Surrogate-model predictions

Formula, Case, Method, Remark, Transition level above valence band (+3/+2) [eV]
monoclinic hafnium(IV) oxide, (Ag(Hf)–N(O)) defect complex, ML-HSE06, shallow levels aren't counted, 0.96